- LaSc$_{0.25}$In$_{0.75}$O$_3$/SrHf$_{0.25}$Ti$_{0.75}$O$_3$ heterojunction, coherently strained to (001)-oriented NdScO$_3$: an ML model of a dielectric-dependent hybrid + SOC (remark: this method failed a lab check) valence band step from SrHf$_{0.25}$Ti$_{0.75}$O$_3$ to LaSc$_{0.25}$In$_{0.75}$O$_3$ 0.06 eV
- Ga$_4$C$_3$ (space group R-3m), V$_{\mathrm{Ga}}$ migration, ion charge: 3, path: the easiest: ML-HSE06 on a learned potential's paths migration barrier 0.81 eV
- Mn$_2$LaCa$_9$Sb$_3$P$_2$ (space group P1): ML-PBEsol B$_0$ 42.0 GPa
- NbAuF$_6$ (space group R-3m): ML-r²SCAN shear modulus μ 4.32 GPa
- PdCaF$_4$ (space group P2$_1$/c): ML-r2SCAN+U formation energy from the elements -2.84 eV/atom
- BeMgSn2As4 (space group I-4), Cr on Sn's site, in the growth that favours it most: ML-r2SCAN with HSE06 band edges (remark: further charges may be stable) E$_{form}$ (E$_F$ at midgap) 1.46 eV
- Zn$_4$Hg$_4$Mg$_8$TeS$_{15}$ (311) (space group Cm): ML-r²SCAN surface energy γ 0.48 J/m^2
- CdSnP$_2$(100)/PtS(101) stack: ML-r2SCAN+rVV10 with HSE06 band edges valence band step from PtS to CdSnP$_2$ 0.12 eV
- a-Hf$_{0.5}$Al$_{0.3}$Nb$_{0.2}$O$_{1.95}$: ML-r2SCAN with HSE06's shift (remark: a learned potential made the glass; this method failed a lab check) predicted Tauc gap energy E$_T$ 4.40 eV
- stack of two TaSe$_2$ monolayers: ML-r2SCAN+rVV10 (remark: this method failed a lab check) work of separation 0.359 J/m^2
- K$_3$H$_3$F$_2$Se$_2$O$_8$ (space group C2): ML-r²SCAN B$_0$ 23.2 GPa
- FeInSn2Se4 (space group P2/m): ML-r2SCAN+rVV10 predicted bandgap 0.00 eV
- Ni$_3$Hf electrode on amorphous ZrO$_2$: ML-r²SCAN (remark: a learned potential made the glass) unrelaxed W$_{sep}$ 2.85 J/m^2
- trigonal La$_2$O$_3$(0001)/SnO$_2$(100) stack: ML-r2SCAN+rVV10 with HSE06 band edges valence band step from SnO$_2$ to La$_2$O$_3$ 1.01 eV
- CaSiP2 (space group I-42d), N on P's site, in the growth that favours it most: ML-r2SCAN with HSE06 band edges (remark: further charges may be stable) E$_{form}$ (E$_F$ at midgap) 1.52 eV
- PdNa$_3$H$_5$ (space group P4/mbm), at 300 K: ML-r²SCAN monoisotopic lattice thermal conductivity 1.74 W/m·K